Estimates from a network trained on simulations (not calculations).

We ran ML-r2SCAN+D3 on non-crystalline Sb-Se-Si-Te (23 at.% Se, 17 at.% Si and 16 at.% Te, balance Sb) (remark: a learned potential made the glass) and found that its estimated energy gap excluding band tails is 1.2 eV. We ran ML-r2SCAN+D3 on non-crystalline Si-Se-As-Sb (23 at.% Se, 20 at.% As and 11 at.% Sb, balance Si) (remark: a learned potential made the glass) and found that its estimated energy gap excluding band tails is 1.5 eV. We ran ML-HSE06 on non-crystalline (Sc0.4Y0.31La0.29)2O3 (remark: a learned potential made the glass) and found that its estimated energy gap including band tails is 4.9 eV. When non-crystalline Si-Al-Y-O (cation ratio Si:Al:Y = 89:8:3) is calculated with ML-HSE06 (remark: a learned potential made the glass), the estimated energy gap including band tails is 6.2 eV. We ran ML-r2SCAN+D3 on non-crystalline Sb-S-Ge-Te-As (21 at.% S, 20 at.% Ge, 18 at.% Te and 11 at.% As, balance Sb) (remark: a learned potential made the glass) and found that its estimated energy gap excluding band tails is 1.1 eV. When non-crystalline scandium lanthanum silicon oxide (Sc0.48La0.29Si0.23O1.615) is calculated with ML-HSE06 (remark: a learned potential made the glass), the estimated energy gap including band tails is 5.4 eV. We ran ML-HSE06 on non-crystalline Si19.9Mg19.1Ti1.6O53.4N5.9 (remark: a learned potential made the glass) and found that its estimated energy gap including band tails is 4.2 eV. We ran ML-r2SCAN+D3 on non-crystalline S-Ga-As (7 at.% Ga and 7 at.% As, balance S) (remark: a learned potential made the glass) and found that its estimated energy gap excluding band tails is 2.0 eV. We ran ML-r2SCAN on amorphous Si67Y21Ba12 oxynitride with 9% N (remark: a learned potential made the glass) and found that its estimated energy gap including band tails is 4.0 eV. When non-crystalline Si35.4Sc2.3O38.7N23.7 is calculated with ML-HSE06 (remark: a learned potential made the glass), the estimated energy gap including band tails is 4.3 eV. We ran ML-HSE06 on non-crystalline Se-Sb-Ge-Te (36 at.% Sb, 12 at.% Ge and 6 at.% Te, balance Se) (remark: a learned potential made the glass) and found that its estimated energy gap excluding band tails is 1.7 eV. We ran ML-HSE06 on non-crystalline Al30.6Y12.5O41.6N15.4 (remark: a learned potential made the glass) and found that its estimated energy gap including band tails is 4.0 eV.